# Learned estimates of DFT results for real and hypothetical materials (not first-principles results)

ML-DFT (LDA) run on intermetallic Sc10CoCuBi4 (10-10) surface (P63) finished: work function φ = 3.86 eV
ML-DFT (r2SCAN) run on Mn2Ir3Al2 (I4/mmm), (101) surface finished: F adsorption energy (r2SCAN) = -1.48 eV
ML-DFT (r2SCAN) run on gold (P63/mmc), dilute limit of Cu doping finished: solution energy E_sol (elemental solute reference) = 0.07 eV
ML-hybrid DFT (HSE06) run on Ca1 F1 O1 Rb1 (Pmn21) finished: estimated band gap = 4.27 eV
ML-r²SCAN with hybrid band edges run on amorphous Nd2Mg2O5 on 4H-SiC (remark: a learned potential made the glass; this method failed a lab check; 4f levels left out) finished: conduction band discontinuity (Nd2Mg2O5 minus 4H-SiC) = -0.05 eV
ML-DFT (r2SCAN) run on ScPtZnAl (F-43m), (110) surface finished: work function φ = 3.98 eV
ML-r²SCAN+rVV10 run on digallium pentatelluride (I4/m), 300 K finished: isotopically pure κph = 3.3 W/(m·K)
ML-hybrid DFT (HSE06) run on Ag2 Ba1 Si1 Te4 (I-42m) finished: high-frequency relative permittivity = 7.82
ML-RPBE run on Bi1 Ni3 Pd2 Pt1 Zn4 (1 1 0) surface (Cmcm) finished: ΔE_N (RPBE) = 0.92 eV
ML-DFT (r2SCAN) run on Ta70Ir16Si14 metallic glass (at.%) (remark: a learned potential made the glass) finished: formation energy per atom = -0.25 eV/atom
ML-DFT (r2SCAN) run on magnesium platinum boride (Mg2PtB) (P2/m) finished: bulk modulus B = 97 GPa
ML-DFT (r2SCAN) run on titanium molybdenum silicide (TiMoSi) (Pnma) finished: enthalpy of formation = -0.67 eV/atom
ML-DFT (r2SCAN) run on Li4 Na12 O24 Pd1 Pt7 (P-1) finished: shear modulus G = 54 GPa
ML-hybrid DFT (HSE06) run on Ge1 Pb1 Se1 Te1 (R3m) finished: estimated band gap = 0.70 eV
ML-DFT (r2SCAN) run on scandium nickel boride (ScNiB3) (Cmcm) finished: bulk modulus B = 224 GPa
ML-HSE06 on a learned potential's paths run on B1 In7 P8 (F-43m), In_i migration, ion charge: 3, path: the easiest finished: migration energy = 0.96 eV
ML-r²SCAN+rVV10 run on trigonal V6C5(0001) deposited on hexagonal Ti(0001) (remark: this method failed a lab check) finished: interfacial work of separation = 6.62 J/m²
ML-r²SCAN with HSE06 band edges run on β-Ga2O3(001)–ZrVSi interface (remark: this method failed a lab check) finished: Ec − EF at the interface = -0.05 eV
ML-r²SCAN+rVV10 run on barium lanthanum tin selenide (BaLa2SnSe5) (I4/mcm), neutral Se vacancy (V_Se), in the selenium-rich limit finished: formation enthalpy = 2.65 eV
ML-DFT (r2SCAN) run on copper manganese gallium selenide (CuMn4GaSe8) (F-43m) (remark: without LO-TO splitting) finished: top zone-centre optical mode = 255 cm⁻¹
ML-r²SCAN+rVV10 run on hafnium niobium telluride (HfNb2Te6) (C2/m), (0 1 0)-oriented surface finished: work function φ = 4.93 eV
ML-DFT (r2SCAN) run on intermetallic CuIr2Ga5 (Amm2) finished: estimated band gap = 0.00 eV
ML-DFT (r2SCAN) run on Mo3Ni on an amorphous HfO2 substrate (remark: a learned potential made the glass) finished: W_sep (unrelaxed) = 2.60 J/m²
ML-vdW-DF3-opt2 run on SnSe2 (P-3m1), (01-12) surface finished: surface energy per unit area = 0.31 J/m²